Estimated by a model fitted to DFT

| crystal | symmetry | case | method | migration barrier [eV] |
|---|---|---|---|---|
| SiC (silicon carbide) | P63mc | Ta_i migration, 4H, +1 charge state | estimated HSE06 hybrid DFT | 2.24 |